crystal, space group, system, theory, remark, result
Nd2EuO3, "P-3m1, #164", (10-12)-oriented surface, an ML model of the study of adsorption in HSE06+D4 (starting from r2SCAN's structures), -, energy of adsorption of OH from the D4-corrected HSE06 hybrid functional -2.08 eV
tetragonal Ba2OTe(001) deposited on cubic K2PdCl6(110), -, -, ML-r2SCAN+rVV10, this method failed a lab check, work of separation W_sep 0.40 J m-2
amorphous Si86Y14 oxynitride with 19% N, -, -, ML-r²SCAN, a learned potential made the glass, formation energy E_f -2.60 eV atom⁻¹
MnGa2TeSe3, "P1, #1", -, ML-r2SCAN+rVV10, without LO-TO splitting, maximum zone-center phonon frequency (no LO-TO splitting) 255 cm-1
monolayer ZrS2 on Mg(0001), -, -, ML-r2SCAN+rVV10 with HSE06 band edges, this method failed a lab check, n-type SBH 0.34 eV
"Al0.0625In0.9375P/Al0.75In0.25As heterostructure, pseudomorphic on In0.625Al0.375As(001)", -, -, ML-HSE06 + SOC, this method failed a lab check, VBO (first layer − the second layer) -0.15 eV
BaNi6P2, "Cmmm, #65", -, ML-r²SCAN, -, formation energy -0.45 eV atom⁻¹
film of hexagonal InGaO3(0001) on trigonal SrMg2Sb2(0001), -, -, ML-r2SCAN+rVV10 with HSE06 band edges, -, VBO (film − the substrate) -3.74 eV